Compound	Symmetry	System	Method	Formation energy [eV]
aluminum tin sulfide (AlSnS2)	R-3m	V_Sn⁰, Sn-rich	ML-r2SCAN	0.06
Ni2AgO2Br	R-3m	V_Ag⁰, Ag-rich	ML-r2SCAN	0.58
Sc6Bi2S9O3	P2_12_12_1	V_S⁰, S-rich	ML-r2SCAN	2.12
Ir2Si3S3	R-3	V_Si⁰, Si-rich	ML-r2SCAN+rVV10	3.82
Pb3SiO5	P21	neutral O vacancy, O-rich	ML-r2SCAN	4.09
BaAuBi	I41md	neutral Bi vacancy, Bi-rich	ML-r2SCAN+rVV10	2.01
palladium selenide (PdSe2)	R3m	V_Se⁰, Se-rich	ML-r2SCAN+rVV10	1.55
Ti2NS2	P-3m1	V_N⁰, N-rich	ML-r2SCAN	3.31
La9Sn2Bi12P14Pd9	I-4	V_La⁰, La-rich	ML-r2SCAN+rVV10	5.29
iridium zinc indium carbide (Ir5ZnIn2C2)	P4/mbm	V_C⁰, C-rich	ML-r2SCAN	-0.58
BIrO4	I4_1md	V_O⁰, O-rich	ML-r2SCAN	2.72
intermetallic Ca3Zr4Sc3In2	I4/mmm	V_Zr⁰, Zr-rich	ML-r2SCAN	1.50
tantalum molybdenum nitride (Ta2MoN5)	Amm2	V_N⁰, N-rich	ML-r2SCAN	0.94
RuMn6	Im-3	neutral Ru vacancy, Ru-rich	ML-r2SCAN	1.94
Cr19In16Si26	C2	neutral Cr vacancy, Cr-rich	ML-r2SCAN	0.77
rubidium titanium oxide (Rb4TiO4)	P-1	V_O⁰, O-rich	ML-r2SCAN	5.83